These calculated values have been blurred a little, so none is exact.

For C in place of Ge or Si at the interface of Si0.5Ge0.5 on Ge(001) (1.55×10¹⁴ per cm²) (remark: the alloy is an ordered stand-in), we find the approximate HSE total energy with the impurity replacing Ge in the interior of Ge minus that with it at the main interface site to be 0.16 eV.
Note on Ge on (111) Si with Al substitution for either Ge or Si at the interface (1.95×10¹⁴ cm⁻²): total energy with the impurity replacing Si in the interior of Si minus that with it at the main interface site with approximate r²SCAN is about 0.63 eV.
With the approximate HSE functional, the interstitial energy in the GaP interior with respect to the main interface site for Br as an interstitial at the interface of GaP on Si(001) (1.69×10¹⁴ per cm²) works out to 0.45 eV.
Q: What is the approximate r²SCAN site energy w.r.t. the main interface site (substituting for Si, 1st Si0.5Ge0.5 atomic layer) for Tl in place of Ge or Si at the interface of Si0.5Ge0.5 on Si(111) (1.95×10¹⁴ per cm²) (remark: the alloy is an ordered stand-in)? A: -0.02 eV.
